Estimates, from a fitted model

Columns: ML-estimated shear modulus [GPa]; ML-estimated formation enthalpy [eV/atom]
MgSnGa2As4 = 32.5 -0.38
Mo0.98Se2W0.02 = 33.8 -0.80
Hf6AlSiGe4 = 83 -0.77
V2SiC = 126 -0.56
Er5Zr3As12Pd16 = 38.7 -0.9
DyNi4Cu = 66 -0.32
Ge0.25Sn0.75C1.017B0.015 = 101 0.41
Cu2In0.05Si0.95Se3 = 24.3 -0.38
Ca0.1Be0.9O = 96 -3.1
MgH4SeO5 = 23.9 -1.4
Mn2FeB2 (manganese iron boride) (Cmmm) = 127 -0.37
Li1.8Ag0.2O (lithium silver oxide) (Fm-3m) = 55 -1.8
ScTi2Ga4 = 64 -0.55
Al0.37Pt3.63 intermetallic = 75 -0.22
Ga2Fe3Si3 (gallium iron silicide) = 97 -0.31
Zn0.74Fe0.18Mg0.072Sr0.008Al2O4 = 103 -3.1